Machine-learning estimates (not simulated directly):

We ran ML-r2SCAN with HSE06 band edges on LaPd5 on CdS(000-1) (remark: this method failed a lab check) and found that its electron barrier is 0.19 eV.
We ran ML-r²SCAN on BeSb4SiSnZn (space group I-4, #82) and found that its shear modulus is 34.2 GPa.
We ran ML-r2SCAN+rVV10 on Li3S3SeV (space group R3m, #160) and found that its bulk modulus is 20.3 GPa.
When C replacing O (C_O) in GeMg4O8Si (space group F-43m, #216) is calculated with ML-r2SCAN with HSE06 band edges (remark: further charges may be stable), the transition level above valence band (0/-1) is 4.00 eV.